These calculated values have been blurred a little, so none is exact

Formula; Space group; Case; Theory; Remark; Result
hexagonal gallium nitride; -; In substitutional on Ga adjacent to a B substitutional on Ga; approximate HSE06; -; binding energy (positive if they attract) (between neutral defects) 0.08 eV
cubic scandium oxide; -; interstitial H adjacent to a F substitutional on O; approximate HSE06; -; transition level above valence band (-1/-2) 5.94 eV
wurtzite aluminum nitride; P6₃mc, hexagonal; Hf substitutional on Al adjacent to a Hf substitutional on Al; approximate HSE06; -; binding energy (positive if they attract) (Hf_Al(0) + Hf_Al(0) → Hf_Al–Hf_Al(0)) 1.73 eV
monoclinic HfO2; P21/c; W on Hf's site next to Zr on Hf's site; approximate HSE06; -; transition level above valence band (+2/+1) 2.95 eV
zinc-blende gallium arsenide; -; S substitutional on As adjacent to an In substitutional on Ga; approximate HSE06; -; binding energy (positive if they attract) (In_Ga(0) + S_As(+1) → In_Ga–S_As(+1)) 0.14 eV
bixbyite indium oxide; -; N substitutional on O adjacent to a Hf substitutional on In; approximate HSE06; -; binding energy (positive if they attract) (Hf_In(+1) + N_O(-1) → Hf_In–N_O(0)) 0.76 eV
B1 magnesium oxide; -; Na substitutional on Mg adjacent to a Na substitutional on Mg; approximate HSE06; -; binding energy (positive if they attract) (Na_Mg(-1) + Na_Mg(-1) → Na_Mg–Na_Mg(-2)) -0.22 eV
zinc-blende gallium phosphide; F4̄3m, cubic; Ga vacancy defect adjacent to a Mg substitutional on Ga; approximate HSE06; "Mg_Ga–v_Ga(-1) can rearrange into a lower defect; Mg_Ga–v_Ga can rearrange into a lower defect; v_Ga can rearrange into a lower defect"; binding energy (positive if they attract) (Mg_Ga(-1) + v_Ga(0) → Mg_Ga–v_Ga(-1)) 0.45 eV
quartz (silica); P3₂21, trigonal; interstitial Li adjacent to a C substitutional on Si; approximate HSE06; C_Si–Li_i can rearrange into a lower defect; transition level above valence band (+1/0) 5.66 eV
zinc-blende ZnSe; F4̄3m, cubic; Zn-vacancy-assisted migration of Zn-site In, -1 charge state; approximate r2SCAN; -; migration barrier (in all three dimensions) 1.51 eV
wurtzite zinc oxide; P6₃mc, hexagonal; S substitutional on O adjacent to a Li substitutional on Zn; approximate HSE06; Li_Zn probably holds its hole too weakly here; binding energy (positive if they attract) (Fermi level at mid-gap) -0.1 eV
diamond (carbon); -; substitutional Sn adjacent to substitutional B; approximate HSE06; -; transition level below conduction band (0/-1) 2.41 eV
fluorite-type calcium fluoride; Fm3̄m, cubic; Auᵢ diffusion, -1 charge state; approximate r2SCAN; "In r2SCAN a form with the displaced host atom further from the guest, or the host further rearranged, lies up to 0.6 eV below the lowest compact form; The lowest form's or the saddle's largest moves, in the smaller cell and then in HSE06, add up to over 0.8 Å, so HSE06's value is less sure"; migration barrier (within the (1 1 1) plane) 0.07 eV
4H-silicon carbide; -; vanadium substitutional on Si adjacent to a Sc substitutional on Si; approximate HSE06; -; binding energy (positive if they attract) (Sc_Si(-1) + vanadium_Si(+1) → Sc_Si–vanadium_Si(0)) 0.66 eV
hexagonal La2O3; P-3m1; Ge on La's site next to N on O's site; approximate HSE06; the host may rearrange around N_O(+2); binding energy (positive if they attract) (Ge_La(+1) + N_O(+2) → Ge_La–N_O(+3)) 0.88 eV
zinc-blende CdTe; F-43m; P on Te's site next to a vacancy of Cd; approximate HSE06; P_Te–v_Cd can rearrange into a lower defect; binding energy (positive if they attract) (P_Te(-1) + v_Cd(-1) → P_Te–v_Cd(-2)) 0.61 eV
rutile tin dioxide; P4₂/mnm, tetragonal; Clᵢ diffusion, +1 charge state; approximate HSE06; -; migration barrier (along [0 0 1]) 0.98 eV
α-alumina; -; F substitutional on O adjacent to a Cl substitutional on O; approximate HSE06; -; transition level below conduction band (0/-2) 0.56 eV
ZnTe (zinc telluride); F4̄3m, cubic; interstitial H adjacent to a N substitutional on Te; approximate HSE06; -; binding energy (positive if they attract) (between neutral defects) 4.27 eV
wurtzite BeO; P63mc; B on Be's site; approximate HSE06; -; transition level above valence band (+1/-1) 7.14 eV
InGaZnO4; P2/m; Al on Zn's site next to N on O's site, an ordered alloy; approximate HSE06; -; binding energy (positive if they attract) (between neutral defects) 1.27 eV
2H-WSe2; P63/mmc; N on Se's site next to N on Se's site; approximate HSE06; N_Se–N_Se(-1) has its parts in two layers; transition level above valence band (0/-1) 0.05 eV
monoclinic ZrO2; P21/c; N on O's site next to Ta on Zr's site; approximate HSE06; -; binding energy (positive if they attract) (between neutral defects) 3.6 eV
rutile germanium dioxide; P4₂/mnm, tetragonal; Ge-vacancy-assisted migration of Ge-site Sn, -4 charge state; approximate r2SCAN; -; migration barrier (along [0 0 1]) 2.71 eV
rhombohedral lanthanum aluminate; R3̄c, rhombohedral; Siᵢ diffusion, +4 charge state; approximate HSE06; r2SCAN's barrier changed by +0.31 eV from the smaller supercell to the larger, so it may not be converged in the cell's size; migration barrier (in all three dimensions) 1.2 eV
rhombohedral lithium tantalate; R3c, rhombohedral; O-vacancy-assisted migration of O-site S, +2 charge state; approximate HSE06; The lowest form's or the saddle's largest moves, in the smaller cell and then in HSE06, add up to over 0.8 Å, so HSE06's value is less sure; migration barrier (within the (0 0 1) plane) 1.78 eV
zinc-blende gallium antimonide; F4̄3m, cubic; Bᵢ diffusion, +1 charge state; approximate r2SCAN; -; migration barrier (in all three dimensions) 0.05 eV
β-silicon nitride; -; C substitutional on Si adjacent to a C substitutional on N; approximate HSE06; -; transition level above valence band (+2/+1) 0.4 eV
silicon-I; -; substitutional Pt adjacent to substitutional Bi; approximate HSE06; "Bi_Si–Pt_Si(-1) has rearranged away from the named sites; Bi_Si–Pt_Si(-2) has rearranged away from the named sites; at or just beyond a band edge in HSE06"; transition level above valence band (-1/-2) 1.49 eV
cuprite (cuprous oxide); -; Cu vacancy defect adjacent to a Mg substitutional on Cu; approximate HSE06; -; binding energy (positive if they attract) (Mg_Cu(+1) + v_Cu(-1) → Mg_Cu–v_Cu(0)) 2.2 eV